an ML model of a dielectric-dependent hybrid + spin-orbit coupling predicts that the β-AlGaO₃/β-In₀.₅Al₀.₅GaO₃ interface, pseudomorphic on β-AlGaO₃(001) (remark: this method failed a lab check) has a band offset CBM(second layer) − CBM(first layer) of -1.12 eV.